Properties predicted by machine learning for real and hypothetical materials.

ML-DFT-r2SCAN run on ThTiCo₄Si₄C₂ (space group Pbam), (110) slab finished: workfunction = 3.93 eV
ML-DFT-r2SCAN run on Sc₂Rh₃Zn (space group P3̄m1), (0001) slab finished: workfunction = 4.34 eV
ML-DFT-r2SCAN run on BaMg₃Ir (space group Pm3̄m), (100) slab finished: workfunction = 2.86 eV
ML-DFT-r2SCAN run on Yb4Al4In (space group P-3m1), (10-10) surface finished: workfunction = 3.24 eV
ML-DFT-r2SCAN run on DyW₂Ga₄ (space group I4/mmm), (312) slab finished: workfunction = 4.04 eV
ML-DFT-r2SCAN run on Si₂Y₂CuSn (space group Cmmm), (110) slab finished: workfunction = 3.75 eV
ML-DFT-r2SCAN run on Ba₃Mg₃ZnSi₆Ni₆ (space group Cmcm), (011) slab finished: workfunction = 3.22 eV
ML-DFT-r2SCAN run on ScCo₂Al (space group Fm3̄m), (331) slab finished: workfunction = 3.76 eV
ML-DFT-r2SCAN run on Mg₂TiFeRh₄ (space group P4/mmm), (101) slab finished: workfunction = 3.93 eV
ML-r2SCAN+rVV10 run on BiGa₂Te₃ (space group Immm), (015) slab finished: workfunction = 4.53 eV
ML-DFT-r2SCAN run on Ba₂Au₃In₄Ge (space group P4̄m2), (110) slab finished: workfunction = 3.42 eV
ML-DFT-r2SCAN run on Mg₁₄CdPb (space group P3̄m1), (0001) slab finished: workfunction = 3.81 eV
ML-r2SCAN+rVV10 run on MgRhIr (space group Imma), (001) slab finished: workfunction = 4.34 eV
ML-DFT-r2SCAN run on ZrV₂C₂ (space group Fddd), (111) slab finished: workfunction = 3.32 eV
ML-DFT-r2SCAN run on ordered Mg₂.₄Zn₀.₆Pd₂Rh (space group P4̄m2), (100) slab finished: workfunction = 4.22 eV
ML-DFT-r2SCAN run on ThY₂B₆ (space group R3̄m), (011̄2) slab finished: workfunction = 2.93 eV